Surrogate-model predictions for materials that may not exist (not simulated directly).

Task: estimate the ML-r²SCAN on a learned potential's paths result for Sr vacancy hopping in strontium nickelate (P2₁/c) (ion charge: 2, path: the easiest).
Answer: migration energy 1.8 eV